Surrogate-model predictions

| Formula | Space group | System | Theory | Remark | Result |
|---|---|---|---|---|---|
| zinc-blende Si₀.₅Ge₀.₅ | - | Be on the Ge site next to an O interstitial defect, ordered alloy structure | estimated HSE06 hybrid DFT | shallow levels aren't counted | transition level (0/-2) above Ev 0.05 eV |
| bulk 2H-molybdenum(IV) sulfide | - | O hopping between interstitial positions, charge state 0 | surrogate HSE06 hybrid DFT | - | migration barrier 1.51 eV |
| InGaZnO4 | P2/m | P migration by the interstitial mechanism, ordered crystalline, charge +1 | estimated HSE06 hybrid DFT | - | migration barrier 1.15 eV |
| 2H-tungsten(IV) selenide | - | Zr on the W site next to a vacant W site | estimated HSE06 hybrid DFT | - | association energy (positive if bound) for Zr_W⁻¹ + Va_W⁻¹ ⇌ (Zr_W–Va_W)⁻² 0.89 eV |
| bixbyite In2O3 | Ia-3 | Ge on In's site next to interstitial Cu | ML-predicted HSE06 hybrid DFT | - | association energy (positive if bound) for Ge_In⁺¹ + Cuᵢ⁺² ⇌ (Ge_In–Cuᵢ)⁺³ -0.39 eV |
| anatase titania | - | Mn on the Ti site next to a vacant Ti site | estimated HSE06 hybrid DFT | shallow levels aren't counted | transition level (+3/+1) above Ev 1 eV |
| Si₂N₂O (disilicon dinitride oxide) | Cmc2₁ | Mg on the Si site next to Nb on the Si site | estimated HSE06 hybrid DFT | - | association energy (positive if bound) for neutral pair from neutral constituents 3.3 eV |
| rutile GeO2 | P42/mnm | Br on O's site next to Hf on Ge's site | ML-HSE06 hybrid DFT | - | association energy (positive if bound) for neutral pair from neutral constituents -0.07 eV |
| wurtzite ZnO | P63mc | Hf on Zn's site next to Mn on Zn's site | ML-predicted HSE06 hybrid DFT | - | association energy (positive if bound) for Hf_Zn⁺² + Mn_Zn⁰ ⇌ (Hf_Zn–Mn_Zn)⁺² 0.2 eV |
| zinc-blende ZnS | F-43m | Ba on Zn's site next to N on S's site | surrogate HSE06 hybrid DFT | - | association energy (positive if bound) for neutral pair from neutral constituents 0.7 eV |
| fcc gold | - | vacancy-assisted diffusion of substitutional La on Au sites | surrogate r2SCAN meta-GGA | - | migration barrier 1.94 eV |
| tetragonal zirconium oxide | - | Ni hopping between interstitial positions, charge state 0 | estimated HSE06 hybrid DFT | - | migration barrier 1.42 eV |
| 4H-carborundum | P6₃mc | P on the C site next to Pd on the C site | estimated HSE06 hybrid DFT | - | association energy (positive if bound) for P_C⁺¹ + Pd_C⁰ ⇌ (P_C–Pd_C)⁺¹ 0.08 eV |
| antiferrodistortive strontium titanium oxide | - | C interstitial defect next to a Co interstitial defect | ML-estimated HSE06 hybrid DFT | - | association energy (positive if bound) for Fermi level at the conduction band minimum 0.6 eV |
| garnet Y₃Al₅O₁₂ | - | Br hopping between interstitial positions, charge state +1 | ML-HSE06 hybrid DFT | - | migration barrier 1.14 eV |
| h-BN | P63/mmc | vacancy of N next to interstitial Cu | ML-estimated HSE06 hybrid DFT | shallow levels aren't counted | acceptor ionization energy (0/-1) 4.88 eV |
| zinc-blende indium(III) phosphide | - | B on the In site next to a Be interstitial defect | ML-estimated HSE06 hybrid DFT | - | association energy (positive if bound) for neutral pair from neutral constituents 0.8 eV |
| alpha-quartz silicon dioxide | - | I on the O site next to Te on the O site | ML-estimated HSE06 hybrid DFT | shallow levels aren't counted | donor level (+1/0) above Ev 5.82 eV |
| 2H-tungsten disulphide | - | Ca on the W site next to Si on the W site | ML-HSE06 hybrid DFT | - | association energy (positive if bound) for Ca_W⁻² + Si_W⁻¹ ⇌ (Ca_W–Si_W)⁻³ -0.34 eV |
| θ-aluminium oxide | - | Ta on the Al site next to Y on the Al site | ML-estimated HSE06 hybrid DFT | - | association energy (positive if bound) for Ta_Al⁺² + Y_Al⁰ ⇌ (Ta_Al–Y_Al)⁺² 0.15 eV |
| wurtzite gallium(III) nitride | - | O on the N site next to a Cl interstitial defect | estimated HSE06 hybrid DFT | - | association energy (positive if bound) for Fermi level in the middle of the gap -0.39 eV |
| ordered Hf₀.₅Zr₀.₅O₂ | Pc | Fe on the Zr site next to interstitial O, ordered alloy structure | ML-predicted HSE06 hybrid DFT | shallow levels aren't counted | transition level (-3/-4) above Ev 3.38 eV |
| C | Fd-3m | B on C's site next to interstitial H | ML-predicted HSE06 hybrid DFT | - | association energy (positive if bound) for B_C⁻¹ + Hᵢ⁰ ⇌ (B_C–Hᵢ)⁻¹ -0.21 eV |
| HfSiO4 | I41/amd | Cd on Hf's site next to a vacancy of Hf | ML-predicted HSE06 hybrid DFT | - | association energy (positive if bound) for Cd_Hf⁻² + Va_Hf⁻² ⇌ (Cd_Hf–Va_Hf)⁻⁴ -0.78 eV |
| bixbyite yttrium(III) oxide | - | Cd on the Y site next to a F interstitial defect | surrogate HSE06 hybrid DFT | shallow levels aren't counted | donor ionization energy (+1/0) 5.12 eV |
| wurtzite aluminium nitride | P6₃mc | Ga on the N site next to Y on the Al site | ML-estimated HSE06 hybrid DFT | - | association energy (positive if bound) for Ga_N⁺⁴ + Y_Al⁰ ⇌ (Ga_N–Y_Al)⁺⁴ 0.94 eV |
| monoclinic hafnium dioxide | - | La on the Hf site next to Mo on the Hf site | estimated HSE06 hybrid DFT | shallow levels aren't counted | acceptor ionization energy (0/-1) 3.49 eV |
| Ge | Fd-3m | Cl migration by the vacancy mechanism, diamond-cubic, on Ge's site, paired with a vacancy of Ge, charge -1 | surrogate r2SCAN meta-GGA | - | migration barrier 1.52 eV |
| wurtzite beryllia | - | Br hopping between interstitial positions, charge state +1 | surrogate r2SCAN meta-GGA | - | migration barrier 1.81 eV |
| B1 magnesia | - | Be on the Mg site next to a H interstitial defect | ML-HSE06 hybrid DFT | - | association energy (positive if bound) for Be_Mg⁰ + Hᵢ⁻¹ ⇌ (Be_Mg–Hᵢ)⁻¹ 1.57 eV |
| ZB gallium(III) arsenide | - | Be on the Ga site next to Nb on the Ga site | ML-estimated HSE06 hybrid DFT | - | association energy (positive if bound) for Be_Ga⁻¹ + Nb_Ga⁰ ⇌ (Be_Ga–Nb_Ga)⁻¹ 0.05 eV |
| beta-gallia | C2/m | Mo on the Ga site next to N on the O site | estimated HSE06 hybrid DFT | - | association energy (positive if bound) for Mo_Ga⁺¹ + N_O⁻¹ ⇌ (Mo_Ga–N_O)⁰ 0.84 eV |